# A fitted model's guesses

cubic AgFeCr4Se8 [F-43m], temperature: 300 by ML-r2SCAN+rVV10 => mean lattice thermal conductivity with one isotope of each element at 300 K by the Boltzmann equation in r2SCAN 6.4 W/(m K)
MgSi gate on a-ZrO2, interfacial oxygen 7 nm⁻² by ML-r2SCAN (remark: a learned potential made the glass; this method failed a lab check) => effective work function 3.62 eV